Surrogate-model predictions

crystal  theory  remark  ideal work of separation [J m⁻²]
I4/mcm Co2B(211) on P63/mmc Ti3Al(10-10)  estimated r2SCAN+rVV10  -  4.76
cubic LaPb₃(110)/cubic MgTe₂(110) interface  estimated r2SCAN+rVV10  this method failed a lab check: work of separation  1.4